Rough figures, taken from calculations and perturbed at random

| Formula | System | Method | Migration barrier (in all three dimensions) [eV] |
|---|---|---|---|
| ZnTe | mobile interstitial Ca [+2], zinc-blende | approximate r2SCAN | 1.12 |